Machine-learning estimates, not calculations

[surrogate r2SCAN+rVV10] titanium disilicide (021) [Cmcm]/chromium aluminum carbide (0001): ideal work of separation (W_sep) = 4.53 J/m²
[surrogate r2SCAN+rVV10] palladium monotelluride (10-10)/Ni3Sn4 (20-1): ideal work of separation (W_sep) = 1.29 J/m²
[surrogate r2SCAN+rVV10] Fm-3m Ag(111) on Pm-3m YAg(100): ideal work of separation (W_sep) = 2.43 J/m²
[surrogate r2SCAN+rVV10] chrome carbide (001)/trigonal silica (10-10) (remark: this method failed a lab check: work of separation): ideal work of separation (W_sep) = 2.96 J/m²
[surrogate r2SCAN+rVV10] TmTl (111)/IrGe4 (0001): ideal work of separation (W_sep) = 2.68 J/m²
[surrogate r2SCAN+rVV10] Pd7Se4 (100)/zirconium monosulfide (001): ideal work of separation (W_sep) = 1.31 J/m²
[surrogate r2SCAN+rVV10] R-3m As(0001) on P213 RhSi(111): ideal work of separation (W_sep) = 2.07 J/m²
[surrogate r2SCAN+rVV10] Pnma CsPbBr3(010) on P-3m1 SrZn2As2(10-11): ideal work of separation (W_sep) = 0.55 J/m²
[surrogate r2SCAN+rVV10] Fm-3m TaC(100) on Fm-3m K2O(111) (remark: this method failed a lab check: work of separation): ideal work of separation (W_sep) = 0.47 J/m²
[surrogate r2SCAN+rVV10] tantalum monoboride (010)/nickel monoboride (111): ideal work of separation (W_sep) = 5.1 J/m²
[surrogate r2SCAN+rVV10] Cu(111) on ZrO2(111) (baddeleyite structure) (remark: this method failed a lab check: a work of adhesion's change between two substrates): separation work = 0.99 J/m²
[surrogate r2SCAN+rVV10] Ni3Sn4 (100)/trigonal silica (10-10) (remark: this method failed a lab check: work of separation): ideal work of separation (W_sep) = 2.17 J/m²
[surrogate r2SCAN+rVV10] cobalt monosilicide (100)/Cu15Si4 (100): ideal work of separation (W_sep) = 2.99 J/m²
[surrogate r2SCAN+rVV10] indium monotelluride (100)/CuAl (001): ideal work of separation (W_sep) = 1.31 J/m²
[surrogate r2SCAN+rVV10] Fm-3m Pd(100) on Pm-3m TmIn3(100): ideal work of separation (W_sep) = 3.92 J/m²
[surrogate r2SCAN+rVV10] lead (100)/trivanadium silicide (100): ideal work of separation (W_sep) = 2.17 J/m²
[surrogate r2SCAN+rVV10] Ti2Se (010)/hafnium (10-10): ideal work of separation (W_sep) = 3.23 J/m²
[surrogate r2SCAN+rVV10] Pm-3m Sr3SnO(100) on P63/mmc Tb(10-10): ideal work of separation (W_sep) = 1.45 J/m²
[surrogate r2SCAN+rVV10] V6Si5 (011)/LaRu2 (110): ideal work of separation (W_sep) = 4.23 J/m²
[surrogate r2SCAN+rVV10] lithium cobalt oxide (0001)/tungsten disulfide (0001): ideal work of separation (W_sep) = 0.57 J/m²
[surrogate r2SCAN+rVV10] zirconium monotelluride (10-10)/Bi2Al4O9 (001) (remark: this method failed a lab check: work of separation): ideal work of separation (W_sep) = 0.27 J/m²
[surrogate r2SCAN+rVV10] Pm-3m ThRh3(100) on I-42d CuGaTe2(110) (remark: this method failed a lab check: work of separation): ideal work of separation (W_sep) = 2.84 J/m²
[surrogate r2SCAN+rVV10] RbTbS2 (10-14)/calcium iodide (0001): ideal work of separation (W_sep) = 0.21 J/m²
[surrogate r2SCAN+rVV10] gallium (010) bonded to MnP-structured nickel germanide (011) (remark: this method has passed no lab check, and failed one on pairs that react): separation work = 2.03 J/m²
[surrogate r2SCAN+rVV10] K(110) on LiTaO3(11−20) (lithium niobate structure) (remark: this method failed a lab check: a work of adhesion's change between two substrates): separation work = 0.91 J/m²
[surrogate r2SCAN+rVV10] P4/mmm TiAl(110) on Pna21 ZnSiN2(100) (remark: this method failed a lab check: work of separation): ideal work of separation (W_sep) = 2.43 J/m²
[surrogate r2SCAN+rVV10] cubic hafnium oxide (111)/potassium aurate (001): ideal work of separation (W_sep) = 0.35 J/m²
[surrogate r2SCAN+rVV10] ErMg (111)/zirconium diselenide (0001) (remark: this method failed a lab check: work of separation): ideal work of separation (W_sep) = 2.17 J/m²
[surrogate r2SCAN+rVV10] platinum (111) bonded to rock salt-structured lithium fluoride (110) (remark: this method failed a lab check: a work of adhesion's change between two substrates): separation work = 0.62 J/m²
[surrogate r2SCAN+rVV10] copper (110)/HgCdO2 (010) (remark: this method failed a lab check: work of separation): ideal work of separation (W_sep) = 1.47 J/m²
[surrogate r2SCAN+rVV10] strontium (111) bonded to ilmenite-structured magnesium titanate (10−14) (remark: this method failed a lab check: a work of adhesion's change between two substrates): separation work = 1.12 J/m²
[surrogate r2SCAN+rVV10] trinickel boride (010)/ruthenium dioxide (100): ideal work of separation (W_sep) = 3.27 J/m²